Estimated by a model fitted to DFT

We ran estimated HSE06 on a vacancy of O next to interstitial Na in polar orthorhombic HfO2 (remark: shallow levels aren't counted) and found that its position of the +3/+1 level above the VBM is 3.5 eV.